According to ML-r2SCAN, TiV3B8 (P6/mmm) has a predicted VBM–CBM gap of 0.0 eV.